Values estimated by a neural network (not calculations)

Formula; Functional; Remark; Result
AgTaO3–Ba0.5Ca0.5HfO3 heterointerface grown on PrScO3(001); an ML model of a dielectric-dependent hybrid + SOC; this method failed a lab check; E_c(Ba0.5Ca0.5HfO3) - E_c(AgTaO3) 1.84 eV
AlAs–Al0.8125Ga0.1875As heterointerface grown on InP(001); ML-HSE06 + SOC; this method failed a lab check; E_c(Al0.8125Ga0.1875As) - E_c(AlAs) 0.07 eV